Compound  Space group  System  Method  Remark  Result
amorphous Sc49Ti39Al12 oxide  -  -  ML-r2SCAN+rVV10  a learned potential made the glass  formation energy -3.54 eV/atom
triclinic CaHf₂Fe₄As₂S₅O₂₇  #1  -  ML-r2SCAN+rVV10  -  estimated band gap 1.10 eV
rhombohedral hafnium niobium oxide HfNb₃O₆  #148  nitrogen at the oxygen position, growth conditions giving the lowest defect formation energy  ML-r2SCAN with HSE06 band edges  further charges may be stable  formation energy with Fermi level in mid gap 0.87 eV
Ca3Al2Si3O12  Ia-3d  neutral O vacancy, O-rich  ML-r2SCAN  -  formation energy 6.55 eV
HgBe2Se3  Fdd2  (100) surface  ML-r2SCAN  -  ionization potential 6.05 eV
tetragonal silver calcium indium telluride AgCa₂InTe₄  #121  (102) surface plane  ML-r2SCAN+rVV10  -  surface energy 0.42 J/m²
In (101) contact to 1L WS₂  -  -  ML-r2SCAN+rVV10 with HSE06 band edges  this method failed a lab check  electron barrier 0.35 eV
triclinic V₃W(PO₄)₆  #1  -  ML-r2SCAN+U  -  estimated band gap 0.61 eV
monoclinic manganese hafnium oxide MnHf₄O₈  #12  -  ML-r2SCAN  -  plasma frequency 2.02 eV
monoclinic C₄H₆O₃S₂  #14  -  ML-r2SCAN  -  electronic permittivity by r2SCAN 2.89
monoclinic C₁₇Na₁₅CdNO₆  #15  neutral sodium vacancy, in the sodium-rich limit  ML-r2SCAN+rVV10  -  formation energy 2.06 eV
TaNb/a-ZrO₂ interface, with 4.5 O/nm² at the interface  -  -  ML-r2SCAN  a learned potential made the glass; this method failed a lab check  effective work function 3.92 eV
rhombohedral NaCaMnON  #160  -  ML-r2SCAN+rVV10  -  bulk modulus 76 GPa
bilayer of Pt₃Br₈  -  -  ML-r2SCAN+rVV10  this method failed a lab check  work of separation 0.259 J/m²
amorphous 48.7MgO-18.4Al₂O₃-13.2Y₂O₃-19.7TiO₂ (mol%)  -  -  ML-HSE06  a learned potential made the glass  estimated gap with tail states 4.69 eV
orthorhombic intermetallic Zr₂Co₂Sn  #65  -  ML-r2SCAN  -  plasma frequency 3.13 eV